Formula  Symmetry  System  Functional  Remark  Result
orthorhombic Mg<sub>5</sub>Te<sub>4</sub>S  Immm, No. 71  -  ML-GW (G0W0@r2SCAN)  -  estimated E<sub>g</sub> 2.08 eV
rhombohedral MgIn<sub>2</sub>Cu<sub>12</sub>Ni  R-3m, No. 166  -  ML-r2SCAN  -  formation energy from the elements -0.02 eV per atom
Mg2TeS  Pnma  (001) surface  ML-r2SCAN  -  E<sub>vac</sub> − E<sub>VBM</sub> 5.90 eV
Ta<sub>4</sub>N<sub>5</sub>(001) grown on BaS<sub>3</sub>(001)  -  -  ML-r2SCAN+rVV10  this method failed a lab check  ideal work of separation (W<sub>sep</sub>) 1.44 J/m^2
GaSb/AlAs<sub>1−x</sub>Sb<sub>x</sub> (x = 0.75) heterojunction on In<sub>0.25</sub>Al<sub>0.75</sub>Sb(001)  -  -  ML-HSE06 + spin-orbit coupling  this method failed a lab check  valence band offset E<sub>v</sub>(GaSb) − E<sub>v</sub>(AlAs<sub>0.25</sub>Sb<sub>0.75</sub>) 0.50 eV
monoclinic TiSn<sub>3</sub>Sb<sub>5</sub>(111) surface  C2/m, No. 12  -  an ML model of the study of adsorption in HSE06+D4 (starting from r2SCAN+rVV10's structures)  -  energy of adsorption of CO from the D4-corrected HSE06 hybrid functional -0.77 eV
ZrC/AlGaN<sub>2</sub>(000-1) contact  -  -  ML-r2SCAN  -  interface energy E<sub>int</sub> -0.12 J/m^2
triclinic Rb<sub>16</sub>Li<sub>16</sub>LaU<sub>7</sub>Se<sub>32</sub>  P1, No. 1  -  ML-r2SCAN+rVV10  -  average electron effective mass 14.0 m₀
HfV2O7  Pa-3  N on O's site  ML-r2SCAN with HSE06 band edges  further charges may be stable  (0/-) charge transition level above the VBM 1.94 eV
triclinic Na<sub>4</sub>P<sub>4</sub>O<sub>12</sub>·4H<sub>2</sub>O  P-1, No. 2  -  ML-r2SCAN  -  average electron effective mass 0.52 m₀
TaIr<sub>3</sub>(100)/TiO<sub>2</sub>(112) (I4<sub>1</sub>/amd) interface  -  -  ML-r2SCAN+rVV10 with HSE06 band edges  this method failed a lab check  electron barrier height 0.34 eV
Hg<sub>x</sub>Zn<sub>1−x</sub>S (x = 0.5625)/Zn<sub>x</sub>Cd<sub>1−x</sub>Se (x = 0.625) heterojunction on InP(001)  -  -  ML-HSE06 + spin-orbit coupling  this method failed a lab check  conduction band offset E<sub>c</sub>(Zn<sub>0.625</sub>Cd<sub>0.375</sub>Se) − E<sub>c</sub>(Hg<sub>0.5625</sub>Zn<sub>0.4375</sub>S) 0.70 eV
Sm<sub>2</sub>O<sub>2</sub>Se(01-11) grown on InGaO<sub>3</sub>(10-12)  -  -  ML-r2SCAN+rVV10  this method failed a lab check  ideal work of separation (W<sub>sep</sub>) 1.40 J/m^2
Sn3P4  P-43m  at 300 K  ML-r2SCAN  -  isotopically pure κ<sub>ph</sub> 19.1 W/m·K
trigonal Nb<sub>2</sub>CoIr<sub>5</sub>  P-3m1, No. 164  -  ML-r2SCAN  -  plasma frequency 3.54 eV
tetragonal ScPGa<sub>5</sub>  P4/mmm, No. 123  -  ML-r2SCAN  -  bulk modulus B 77 GPa
rhombohedral La<sub>4</sub>Mg<sub>29</sub>ZrSn<sub>15</sub>  R-3m, No. 166  -  ML-r2SCAN  -  bulk modulus B 49.3 GPa
Ag2HfTeO6  Fm-3m  neutral O vacancy, O-rich  ML-r2SCAN  -  defect formation energy 2.87 eV
PdRu/a-HfO<sub>2</sub> interface, with 7 interfacial O atoms per nm²  -  -  ML-r2SCAN  a learned potential made the glass; this method failed a lab check  Φ<sub>m</sub>,eff 5.89 eV
tetragonal U<sub>2</sub>CoAl<sub>4</sub>Ge<sub>2</sub>  I4/mmm, No. 139  -  ML-r2SCAN  -  plasma frequency 2.17 eV
tetragonal ZnTi<sub>2</sub>Al<sub>5</sub>(001) surface  I4/mmm, No. 139  -  ML-BEEF-vdW, on RPBE's structures  -  ΔE<sub>ads</sub> of O* (DFT, BEEF-vdW) -1.68 eV
orthorhombic Sc<sub>3</sub>O<sub>4</sub>(010) surface  Cmmm, No. 65  -  ML-r2SCAN  -  surface energy 1.07 J/m^2
Si<sub>0.58</sub>Ti<sub>0.28</sub>B<sub>0.14</sub>O<sub>1.93</sub> glass  -  -  ML-r2SCAN+rVV10  a learned potential made the glass  elastic modulus 58 GPa
orthorhombic CaTa<sub>2</sub>O<sub>6</sub>  -  interstitial Ca diffusion, ion charge: 2, path: the easiest  ML-r2SCAN on a learned potential's paths  -  migration energy 3.87 eV
amorphous In58Ga38Sn4 oxide  -  -  ML-r2SCAN  a learned potential made the glass  DC dielectric constant 14.5
hexagonal Rb<sub>3</sub>NbF<sub>8</sub>(10-10) surface  P6<sub>3</sub>mc, No. 186  -  ML-r2SCAN  -  surface energy 0.20 J/m^2
NiAl(110)/SrZn<sub>2</sub>As<sub>2</sub>(0001) interface  -  -  ML-r2SCAN+rVV10 with HSE06 band edges  this method failed a lab check  electron barrier height 0.65 eV
orthorhombic ZnBe<sub>3</sub>Te<sub>4</sub>  Pmn2<sub>1</sub>, No. 31  -  ML-r2SCAN  -  elastic shear modulus 36.4 GPa
bcc Cr  -  dilute-limit S incorporation  ML-r2SCAN  -  heat of solution ΔH<sub>sol</sub> from the pure element 1.29 eV
monoclinic Hg<sub>2</sub>(BF<sub>4</sub>)F<sub>3</sub>  C2/m, No. 12  -  ML-HSE06+D3  -  estimated E<sub>g</sub> 3.68 eV
Y2ScSi2  Immm  -  ML-r2SCAN  -  bulk modulus B 81 GPa
triclinic K<sub>4</sub>Zn<sub>12</sub>TcSn<sub>2</sub>O<sub>20</sub>  P-1, No. 2  temperature: 300  ML-r2SCAN  -  average lattice thermal conductivity κ<sub>L</sub> at 300 K without isotope scattering (Boltzmann transport equation, r2SCAN) 3.05 W/m·K